# Learned estimates of DFT results for possibly hypothetical materials

Crystal, Method, Result
"cubic indium arsenide (110)/hexagonal zinc oxide (11-20) interface, lattice match 3", ML-r²SCAN+rVV10 with HSE06 band edges, valence band offset (InAs relative to ZnO) 1.9 eV
zircon-type hafnium silicate (110)/tetragonal thorium oxysulfide (001) interface, ML-r²SCAN+rVV10 with HSE06 band edges, valence band offset (HfSiO4 relative to ThOS) -2.8 eV
R-3m RbLaO2(0001) on P4/nmm SnO(001), ML-r²SCAN+rVV10 with HSE06 band edges, valence band offset (RbLaO2 relative to SnO) -0.1 eV
hexagonal cadmium sulfide (10-10)/tetragonal Ca4Sb2O(001) interface, ML-r²SCAN+rVV10 with HSE06 band edges, valence band offset (CdS relative to Ca4Sb2O) -1.7 eV
cubic lithium sulfide (111)/cubic potassium oxide (111) interface, ML-r²SCAN+rVV10 with HSE06 band edges, valence band offset (Li2S relative to K2O) -1.0 eV
cubic magnesium germanide (111)/scheelite-type CaZnF4(112) interface, ML-r²SCAN+rVV10 with HSE06 band edges, valence band offset (Mg2Ge relative to CaZnF4) 6.5 eV
tetragonal hafnium oxide (100)/tetragonal copper indium diselenide (101) interface, ML-r²SCAN+rVV10 with HSE06 band edges, valence band offset (HfO2 relative to CuInSe2) -3.0 eV
rhombohedral RbLuO2(0001)/rhombohedral copper gallium oxide (11-20) interface, ML-r²SCAN+rVV10 with HSE06 band edges, valence band offset (RbLuO2 relative to CuGaO2) 1.4 eV
cubic cadmium telluride (110)/cubic magnesium sulfide (100) interface, ML-r²SCAN+rVV10 with HSE06 band edges, valence band offset (CdTe relative to MgS) 0.6 eV
tetragonal BaAu2O4(112)/tetragonal tristrontium silicate (110) interface, ML-r²SCAN+rVV10 with HSE06 band edges, valence band offset (BaAu2O4 relative to Sr3SiO5) -0.3 eV
antifluorite sodium telluride (110)/triclinic Nb2Se9(010) interface, ML-r²SCAN+rVV10 with HSE06 band edges, valence band offset (Na2Te relative to Nb2Se9) -0.4 eV
"monoclinic magnesium tungstate (110)/tetragonal rubidium azide (101) interface, lattice match 2", ML-r²SCAN+rVV10 with HSE06 band edges, valence band offset (MgWO4 relative to RbN3) -1.6 eV